Surrogate-model predictions

Within ML-predicted r2SCAN+rVV10, the Sr-terminated strontium hafnate (101)–CuPd(110) interface (remark: this method failed a lab check: a work of adhesion's change between two substrates) is found to have a work of separation of 1.43 J/m².

Within ML-predicted r2SCAN+rVV10, ScRh3(111)/NbRh3(111) is found to have a work of separation of 5.26 J/m².

Within ML-predicted r2SCAN+rVV10, indium phosphide (110)/magnesium germanium arsenide (001) is found to have a work of separation of 1.3 J/m².

Within ML-predicted r2SCAN+rVV10, I4/mcm Ta2Si(101) on I-42d CuGaS2(101) (remark: this method failed a lab check: work of separation) is found to have a work of separation of 2.01 J/m².

Within ML-predicted r2SCAN+rVV10, P-62m Pd2Si(10-10) on Pm-3m SmRh(110) is found to have a work of separation of 2.96 J/m².

Within ML-predicted r2SCAN+rVV10, SrSn2As2(0001)/YGa2(0001) is found to have a work of separation of 1.71 J/m².

Within ML-predicted r2SCAN+rVV10, iridium oxide (100)/zinc germanium nitride (010) (remark: this method failed a lab check: work of separation) is found to have a work of separation of 2.24 J/m².

Within ML-predicted r2SCAN+rVV10, Hf3AlN(010)/LaNi2(110) is found to have a work of separation of 3.72 J/m².

Pm-3m HoHg(110) on Fm-3m NaCl(100) was studied in ML-predicted r2SCAN+rVV10 (remark: this method failed a lab check: work of separation), where its work of separation equals 0.41 J/m².

Ti5Al2C3(0001)/rubidium telluride (111) was studied in ML-predicted r2SCAN+rVV10 (remark: this method failed a lab check: work of separation), where its work of separation equals 0.85 J/m².

Within ML-predicted r2SCAN+rVV10, Fm-3m K2PdCl6(111) on Fm-3m BaTe(100) is found to have a work of separation of 0.43 J/m².

Within ML-predicted r2SCAN+rVV10, cobalt(II,III) oxide (100)/zirconium oxysulfide (100) is found to have a work of separation of 3.02 J/m².